monoclinic Pd-Pt-Sn compound PdPt5Sn6 in P21/c by ML-r²SCAN → interband ε2 (1.25 eV) 25.4
monoclinic La(CN2)Br in P21/m by ML-r²SCAN → elastic constant (C66) 34.6 GPa
orthorhombic La2Si4Ge7Ru7 in Cccm by ML-r²SCAN → reflectance (550 nm) 48.0 %
monoclinic RhZn3As3 (rhodium zinc arsenide) in P21/m by ML-r2SCAN+rVV10 → interband ε2 (1 eV) 21.6
Ba2Hf2SiN2O13 in R-3m by ML-r2SCAN+rVV10 → volume 13.6 Å³ per atom
hexagonal Bi-Rh-Sn compound Bi6RhSn2 in P-62m by ML-r²SCAN → interband ε2 (0.5 eV) 102
orthorhombic Mg6Sc18Cu2Ni4Pd15 in Immm by ML-r²SCAN → reflectance (650 nm) 56.9 %
trigonal Rb2Sn(VO4)2 in P-3 by ML-r2SCAN + spin-orbit coupling → conduction spin splitting 0.0 meV
orthorhombic BaCa5Se6 (barium calcium selenide) in Pbcn by ML-r2SCAN+rVV10 → widest phonon gap 0 cm-1
triclinic Rb2HfBiAuS6 in P-1 by ML-r2SCAN+rVV10 → volume 26.6 Å³ per atom
tetragonal CaPt2GaSi (calcium platinum gallium silicide) in P4/nmm by ML-r²SCAN → mean interband ε2 from 800 to 2500 nm 41.5
orthorhombic Y2PdSi (yttrium palladium silicide) in Amm2 by ML-r²SCAN → interband ε2 (3 eV) 8.4
Zn4TeSe3 in P-43m, (100) surface, from the bulk band edges by ML-r2SCAN+rVV10 → electron affinity 3.81 eV
tetragonal Zr-Ta-V compound ZrTa2V in P4/mmm by ML-r²SCAN → rms Fermi velocity 3.57 ×10⁵ m/s
Im-3m W(110) on R-3m CaCN2(01-12) by ML-r2SCAN+rVV10 with HSE06 band edges (remark: this method failed a lab check) → hole barrier 2.96 eV
hexagonal Hf2BiP (hafnium bismuth phosphide) in P63/mmc by ML-r²SCAN → unscreened plasma energy of free electrons 2.52 eV